Values estimated by a neural network for possibly hypothetical materials (not first-principles results).

compound, space group, system, method, remark, result
orthorhombic CoPb2S5, Pbam, -, ML-r2SCAN+U, -, predicted bandgap energy 0.0 eV
hexagonal RbInAl2SnP4, P63mc, temperature: 300, ML-r2SCAN+rVV10, -, mean κ_lat at 300 K with no phonon–isotope scattering (r2SCAN phonon BTE) 9 W/(m·K)
Mg3NbVZn3N, P222, -, ML-DFT (r2SCAN), -, predicted bandgap energy 0.0 eV
monoclinic Li2HfI6, P21, -, ML-r2SCAN+rVV10, -, hole effective mass 1.4 m₀
P(010)/triclinic HfZrO4(001) [baddeleyite (001)] junction, -, -, ML-r2SCAN+rVV10 with HSE06 band edges, -, ΔEv (film relative to the substrate) 3.5 eV
tetragonal CaV2O6, I4/mmm, "H_{i}, Δμ at the growth limit of lowest defect ΔHf", ML-r2SCAN with HSE06 band edges, further charges may be stable, defect formation energy E^f for a mid-gap Fermi level -0.7 eV
monolayer GaS on TiN(100), -, -, ML-r2SCAN+rVV10 with HSE06 band edges, this method failed a lab check, n-type Schottky barrier 0.2 eV
"Ga3Ag/a-ZrO2, with 2 O/nm² at the interface", -, -, ML-DFT (r2SCAN), a learned potential made the glass; this method failed a lab check, EWF 4.2 eV